{"formula": "Bi2Si2O7", "sg": "C2/m", "xc": "ML-r²SCAN shifted to the HSE06 gap + spin-orbit coupling", "direct absorption coefficient at 589 nm [per μm]": 0}
{"formula": "SrZrAu2Ge", "sg": "Imm2", "xc": "ML-DFT (r2SCAN)", "longitudinal wave velocity [km s⁻¹]": 3.7}